Estimates, from a fitted model

# ML-estimated enthalpy of formation from the elements [eV/atom]; ML-estimated Vickers hardness [gigapascals]; ML-estimated compression modulus [gigapascals]; ML-estimated thermal conductivity [W m⁻¹ K⁻¹]
ZrTi2N (Cmmm) is -1.09 7.7 149 30.0
Al0.1FeB3.9 is -0.19 16.4 245 23.6
InCl3 is -1.40 0.68 13.4 1.69
Al3Pd7 is -0.78 5.8 173 42.8
MnTlCl3 is -1.44 0.51 30.3 0.77
KSbCl6 is -1.24 0.67 9.8 0.96
ZnP4S11 is -0.37 1.76 15.4 2.23
NdB2 is -0.59 11.6 142 29.7
Na2NiF6 is -2.27 2.06 29.7 2.31
Mn4Sb3 is -0.17 2.13 43.2 3.04
tetragonal In21Rh8 (I4_1/a, #88) is -0.39 3.87 97 12.2
EuCoO3 is -2.42 10.4 177 5.9
Cs3Zr6Ga3Fe4O24 is -2.74 8.5 115 2.59
CBr3 is 0.00 0.74 8.5 1.53
tetragonal Tl(AgSe)2 (I4/mmm, #139) is -0.18 0.62 37.6 4.44
Hf2N is -1.39 11.2 192 24.9
trigonal Rb3AuBr6 (P-31c, #163) is -1.28 0.70 12.7 0.421
SnAs2 is -0.08 2.32 51 15.0
K2VAg2BiS6 is -0.77 1.41 29.6 0.434
Ca1.81Y0.15F1.19 is -2.41 2.20 43.1 6.6
Cs2NbCl6 is -1.97 1.12 11.6 0.61
hexagonal AsSi2 (P6/mmm, #191) is -0.09 6.7 53 24.9
Ni2Fe is -0.08 1.45 179 131
Lu2Ba17 (P63/mmc) is -0.02 0.442 10.4 2.41